# Output of a DFT surrogate for real and hypothetical materials (not calculations)

| crystal | method | remark | conduction band step from the first layer to the second layer [eV] |
|---|---|---|---|
| LaScO3/LaAl0.5Ga0.5O3 on SrTiO3(001) | an ML model of a dielectric-dependent hybrid with spin–orbit coupling | this method failed a lab check | -0.7 |